Values estimated by a neural network (not first-principles results):

With ML-r2SCAN, we obtain for the (010) facet of Mg16Ge7Si8CN32 (Cm) a surface formation energy of 1.9 J/m².
Calculations on the (001) facet of MoV2Hf2O12 (Pbcn) with ML-r2SCAN yield a surface formation energy of 0.6 J/m².
Calculations on the (10-10) facet of ordered GaAs0.5P0.5 (P3m1) with ML-r2SCAN yield a surface formation energy of 0.7 J/m².
With ML-r2SCAN+rVV10, we obtain for the (0001) facet of Fe3Sc9O2 (P-3m1) a surface formation energy of 1.5 J/m².
With ML-r2SCAN, we obtain for the (100) facet of LaGeBiRuF14 (Pmma) a surface formation energy of 0.3 J/m².
With ML-r2SCAN, we obtain for the (010) facet of Mo15Ba16O48 (P-1) a surface formation energy of 1.0 J/m².
Calculations on the (010) facet of PuK3Si2O7 (Cmcm) with ML-r2SCAN+U yield a surface formation energy of 0.4 J/m².
Calculations on the (20-1) facet of sodium tetrachlorobismuthate (P21/c) with ML-r2SCAN yield a surface formation energy of 0.1 J/m².